Estimates, from a fitted model

Columns: ML-estimated dielectric constant; ML-estimated band gap [electronvolts]; ML-estimated hardness [GPa]; ML-estimated Debye temperature Θ_D [K]
ZrNb2NiO8: 24.0, 2.91, 9, 509
CdSn(GeO3)3: 8.5, 4.30, 6.7, 419
Nd2MgSnO6: 17.7, 4.78, 8, 468
Zr0.9Sc0.1O1.9174: 27.5, 5.33, 13, 573
NbCl3.25Br0.75F [P-1, triclinic]: 6.2, 2.55, 1.4, 155
Ru3PbO8: 36.4, 0.15, 9, 412
LiLaO2: 25.5, 5.34, 5.2, 406
Ba0.1Sr0.9O: 16.0, 5.28, 4.7, 400
SrCaO3: 12.5, 4.37, 4.6, 429
CoMnO6Pr2: 18.1, 1.22, 9, 406
SrNd2O4: 22.0, 4.87, 6.0, 380
Sm2CdO4: 16.5, 3.85, 5.8, 339
Cs2Ca2W3O12: 8.2, 4.39, 3.9, 241
RbMg0.4Zn0.6PO4: 6.7, 6.52, 4.5, 383
Sr2PrNbO6 [C2/m, monoclinic]: 33.7, 3.84, 6.7, 406
Sc2SO5 [Aem2, orthorhombic]: 10.2, 5.33, 5.8, 460